Compound & Symmetry & System & Theory & Result \\
\hline
GaInSSe3Zn & P1, triclinic & at T = 300 K & ML-r2SCAN+rVV10 & κL (isotopically pure) 6.9 W/m·K \\
BiLa6O12Y & R-3, rhombohedral & - & ML-r²SCAN & r2SCAN-BTE orientationally averaged lattice thermal conductivity at 300 K in the isotopically pure limit 3.3 W/m·K \\
BiZn2VO6 & P-1 & at 300 K & ML-r²SCAN & κL (isotopically pure) 1.76 W/m·K \\
BaMgP2O7 & P21/c & at 300 K & ML-r²SCAN & κL (isotopically pure) 1.60 W/m·K \\